| compound | theory | remark | electron barrier [eV] |
|---|---|---|---|
| Si$_{0.7}$Be$_{0.3}$O$_{1.7}$ deposited on GaN | ML-r2SCAN with hybrid band edges | a learned potential made the glass; this method failed a lab check | 4.10 |